Surrogate-model predictions

estimated HSE predicts that the Fᵢ–V_C pair in 4H-SiC has an association energy (V_C•• + Fᵢ• ⇌ (V_C-Fᵢ)•••, isolated defects minus complex) of 1.88 eV.
ML-HSE gives Na on Zr's site next to interstitial N in monoclinic ZrO2 (P21/c) an association energy (Na_Zr′′′ + Nᵢ′′ ⇌ (Na_Zr-Nᵢ)′′′′′, isolated defects minus complex) of -0.94 eV.